| Compound | Symmetry | Theory | Result |
|---|---|---|---|
| rhombohedral ZrPt2CO8 | No. 148 | ML-r2SCAN, quasi-harmonic to first order | mean linear thermal expansion at 300 K by r2SCAN 4 10⁻⁶/K |
| HfCu8In3 | I-4m2 | ML-r²SCAN | formation energy -0.1 eV per atom |